Surrogate-model predictions for known or invented materials

Rh2Si–AlN(0001) interface | ML-r2SCAN with HSE06 band edges (remark: this method failed a lab check) | Schottky barrier height for electrons 2.7 eV
PtCoO2 on GaSb(110) | ML-r2SCAN with HSE06 band edges (remark: this method failed a lab check) | Schottky barrier height for electrons 0.3 eV
VCoSi–InP(110) interface | ML-r2SCAN with HSE06 band edges (remark: this method failed a lab check) | Schottky barrier height for electrons 0.3 eV
Pt3Pb–c-BN(001) interface | ML-r2SCAN with HSE06 band edges (remark: this method failed a lab check) | Schottky barrier height for electrons 3.5 eV
PdCoO2–SiGe(001) interface | ML-r2SCAN with HSE06 band edges (remark: this method failed a lab check) | Schottky barrier height for electrons 0.5 eV
Ni3Ge–c-BN(110) interface | ML-r2SCAN with HSE06 band edges (remark: this method failed a lab check) | Schottky barrier height for electrons 2.9 eV
YB12 on O-terminated diamond(110) | ML-r2SCAN with HSE06 band edges (remark: this method failed a lab check) | Schottky barrier height for electrons 2.9 eV
TiIr–4H-SiC(0001) interface | ML-r2SCAN with HSE06 band edges (remark: this method failed a lab check) | Schottky barrier height for electrons 1.2 eV
PdGa5–Si(110) interface, with segregated Er | ML-r2SCAN with HSE06 band edges (remark: this method failed a lab check; 4f levels left out) | Schottky barrier height for electrons 0.5 eV
Hf2Cu–CdS(000-1) interface | ML-r2SCAN with HSE06 band edges (remark: this method failed a lab check) | Schottky barrier height for electrons 0.2 eV
V3B2 on c-BN(110) | ML-r2SCAN with HSE06 band edges (remark: this method failed a lab check) | Schottky barrier height for electrons 3.1 eV
FePt3–N-terminated diamond(110) interface | ML-r2SCAN with HSE06 band edges (remark: this method failed a lab check) | Schottky barrier height for electrons 2.4 eV
Hf2Si–4H-SiC(0001) interface | ML-r2SCAN with HSE06 band edges (remark: this method failed a lab check) | Schottky barrier height for electrons 1.1 eV
ZrOs–AlN(10-10) interface | ML-r2SCAN with HSE06 band edges (remark: this method failed a lab check) | Schottky barrier height for electrons 2.5 eV
VCoSi on InGaAs2(001) | ML-r2SCAN with HSE06 band edges (remark: this method failed a lab check) | Schottky barrier height for electrons 0.0 eV
WC–diamond(111) interface | ML-r2SCAN with HSE06 band edges (remark: this method failed a lab check) | Schottky barrier height for electrons 4.3 eV
YRh5–SiGe(001) interface | ML-r2SCAN with HSE06 band edges (remark: this method failed a lab check) | Schottky barrier height for electrons 0.7 eV
PtSi on O-terminated diamond(110) | ML-r2SCAN with HSE06 band edges (remark: this method failed a lab check) | Schottky barrier height for electrons 3.3 eV
VRh3–InGaP2(110) interface | ML-r2SCAN with HSE06 band edges (remark: this method failed a lab check) | Schottky barrier height for electrons 0.9 eV
PdBi2–CdS(000-1) interface | ML-r2SCAN with HSE06 band edges (remark: this method failed a lab check) | Schottky barrier height for electrons 0.5 eV
IrSn2–diamond(110) interface | ML-r2SCAN with HSE06 band edges (remark: this method failed a lab check) | Schottky barrier height for electrons 4.2 eV
MgIr2 on InGaP2(110) | ML-r2SCAN with HSE06 band edges (remark: this method failed a lab check) | Schottky barrier height for electrons 0.8 eV
ErH2–Si(110) interface, with segregated Au | ML-r2SCAN with HSE06 band edges (remark: this method failed a lab check; 4f levels left out) | Schottky barrier height for electrons 0.4 eV
Sc3In–InGaP2(001) interface | ML-r2SCAN with HSE06 band edges (remark: this method failed a lab check) | Schottky barrier height for electrons 0.5 eV